Machine-learning estimates, not calculations

Crystal & Method & Remark & Result \\
\hline
trigonal ZrSe$_{2}$(0001) deposited on trigonal Sm$_{2}$O$_{2}$S(01$\bar{1}$1) & surrogate r²SCAN+rVV10 & - & work of interfacial separation 0.37 J/m² \\
P63mc MoN(11-20) on R-3m Ba3P2O8(0001) & surrogate r²SCAN+rVV10 & this method failed a lab check: work of separation & work of interfacial separation 1.29 J/m² \\
RuAl(110) coating on Ga$_{2}$O$_{3}$(100) (β-gallia type) & surrogate r²SCAN+rVV10 & this method failed a lab check: a work of adhesion's change between two substrates & work of separation (WoS) 1.15 J/m² \\
cubic SrHg(110) deposited on α-CaF$_{2}$(111) & surrogate r²SCAN+rVV10 & this method failed a lab check: work of separation & work of interfacial separation 0.51 J/m² \\
I4/mmm In(110) on I-42d CdSnAs2(100) & surrogate r²SCAN+rVV10 & this method failed a lab check: work of separation & work of interfacial separation 0.86 J/m² \\
cubic Cu$_{3}$Au(100) deposited on t-ZrO$_{2}$(100) & surrogate r²SCAN+rVV10 & this method failed a lab check: work of separation & work of interfacial separation 1.44 J/m² \\
hexagonal SrPd$_{5}$(0001) deposited on trigonal HfTe$_{2}$(0001) & surrogate r²SCAN+rVV10 & - & work of interfacial separation 1.38 J/m² \\
tetragonal Mo$_{5}$Si$_{3}$(101) deposited on tetragonal Pt$_{3}$Ge(101) & surrogate r²SCAN+rVV10 & - & work of interfacial separation 3.82 J/m² \\
F-43m BeSe(100) on P63mc AlN(11-20) & surrogate r²SCAN+rVV10 & - & work of interfacial separation 2.09 J/m² \\
orthorhombic BaZnOS(011) deposited on monoclinic As$_{2}$Te$_{3}$(001) & surrogate r²SCAN+rVV10 & - & work of interfacial separation 0.51 J/m² \\
hexagonal TiSe(10$\bar{1}$0) deposited on tetragonal KInTe$_{2}$(110) & surrogate r²SCAN+rVV10 & this method failed a lab check: work of separation & work of interfacial separation 0.66 J/m² \\
hexagonal Ho(10$\bar{1}$0) deposited on orthorhombic Pt$_{3}$Ge$_{2}$(100) & surrogate r²SCAN+rVV10 & - & work of interfacial separation 4.18 J/m² \\